Formula & Symmetry & System & Theory & Work function [eV] \\
\hline
Ca22Be2Sb7Te30 & Cmcm & (112) surface & ML-r²SCAN+rVV10 & 4.02 \\
Sc$_5$Ga & Cmmm & (100) face & ML-r²SCAN & 3.38 \\
FePdPt & P3m1 & (01$\bar{1}$1) face & ML-r²SCAN & 4.95 \\
TaZr$_4$N$_4$ & C2/m & (101) face & ML-r²SCAN & 2.78 \\